Throughout this document, values are a machine-learned model's estimates of what the named functional would produce, not calculations or measurements. Some random noise has been added.

If you need the pairing energy for neutral pair from neutral constituents (> 0 is attractive) for the Liᵢ-Zn_{Si} complex in silicon, ML-estimated HSE06 gives 1.9 eV.
The ML-estimated HSE06 result for the binding energy (positive if they attract) (between neutral defects) of a complex of a Na interstitial defect and substitutional Ti in Si is 0.4 eV.
The table lists the ML-estimated HSE06 E_bind (isolated defects minus complex) for neutral pair from neutral constituents for a complex of Mo in an interstitial position and Zr in an interstitial position (Mo_i–Zr_i) in 2H-S2W (P6_3/mmc) as about 1.0 eV.
This section concerns substitutional carbon on the silicon site paired with manganese in an interstitial position in zinc blende Si0.5Ge0.5 (F-43m, no. 216, modeled as an ordered alloy), whose binding energy (positive if they attract) (between neutral defects) in ML-estimated HSE06 is 0.9 eV.
We report the ML-estimated HSE06 E_bind (neutral pair from neutral constituents, isolated defects minus complex) for Cr incorporated on the Si sublattice paired with interstitial Ni (Cr_Si–Niᵢ) in zinc-blende Si₀.₅Ge₀.₅ (F4̄3m, no. 216, an ordered alloy) as 1.52 eV.
Applied to a single N adatom immediately neighbouring Hf on the Mo sublattice in ML molybdenum disulfide, ML-estimated HSE06 gives the association energy (energy released on pairing, with all species neutral) as 1.5 eV.
The relaxed film-substrate work of separation that ML-estimated r2SCAN assigns to the titanium nitride (001)/Zr-terminated zirconium diboride (0001) stack with Cl at an areal density of 6.7 nm^-2 between the layers (remark: not checked against measurements) is 0.11 J m-2.
With ML-estimated HSE06, the binding energy (neutral pair from neutral constituents, > 0 is attractive) for substitutional Pd complexed with substitutional Pd in Si-I is 0.2 eV.
ML-estimated r2SCAN work of separation (relaxed, with the impurity staying on whichever surface gives the lower energy) for niobium pentoxide (111) covered first with Ti at 4.0 atoms per nm² and then with silver (001) (remark: not checked against measurements): 0.7 J m-2.
For reference, the ML-estimated r2SCAN segregation energy (final minus initial energy as the dopant leaves the semiconductor interior for the best interface site) for interstitial Na at the junction of tantalum hemicarbide and silicon (001) (remark: an idealized interface) is -0.91 eV.
For the complex formed by a palladium interstitial defect and a titanium interstitial defect (Pd_i–Ti_i) in hafnium(IV) silicate (HfSiO4) (I41/amd), the binding energy (positive if they attract) (between neutral defects) expected from ML-estimated HSE06 is about 1.72 eV.
In ML-estimated r2SCAN+rVV10, the work of separation (relaxed, with the impurity staying on whichever surface gives the lower energy) associated with tantalum (110) deposited over an amount of B equivalent to 0.91 ML on baddeleyite-type hafnium oxide (-111) (remark: this method failed a lab check: a work of adhesion's change between two substrates) is 0.8 J m-2.
The ML-estimated r2SCAN work of separation after relaxation for zinc (0001) deposited over B at a dose of 4.4e14 cm^-2 on lanthanum scandate (100) (remark: not checked against measurements) is 1.1 J m-2.
Using ML-estimated HSE06, we find that the binding energy (positive if they attract) (between neutral defects) for a pair made of the Hf interstitial and a vanadium dopant on a Ge site in zinc-blende Si0.5Ge0.5 (F-43m, an ordered alloy) is 1.9 eV.
If you need the segregation energy for the Sc_i defect at an interface site in the aluminum (fcc)/germanium (111) stack (remark: an idealized interface), ML-estimated r2SCAN gives -1.5 eV.
